Estimates, from a fitted model

ML-estimated room-temperature thermal conductivity [W/m·K]:
Cd0.88Mn0.12Te: 1.7
Mo2O8RbY: 2.6
FeGd3O6: 3.6
S12Sc5Yb3: 2.0
CsGa0.98Dy0.02F4: 1.5
Si0.98P0.02: 47
Li12S13Sb4: 1.2
F5Sb (P63/mmc, #194): 2.4
SrMg(TiO3)2: 4.0
Ag3Cr5P6: 3.0
Sc1.18Yb0.82Si2O7: 5.1
Li2CeAs2: 3.7
Al5O12Sm3: 8
Er2LuSb3: 13
Pnma Ba2Cd0.95Mg0.05Te3: 0.73
BiCeOSe2: 0.8
CuNi0.32Sn1.68S4: 1.0
EuZn1.98Mg0.02As2: 3.1
Dy2S7Si2: 1.5
Cu9Tc4Sn3O17: 2.6
Mg3AlPd10: 43
PdSnTi: 7.9
Os2Pd3S10: 19
Mo0.89W0.11S2: 72
P-1 Tl4PdAs2Se8: 0.49
BeS8Sb4: 1.1
CuSi3: 11
PbSe4Ta4 (Pbam, #55): 2.2
As2Cr: 6.4
GaSi2HO6: 4.7
AgLuS2 (Fm-3m, #225): 1.3
Ni13Sr: 48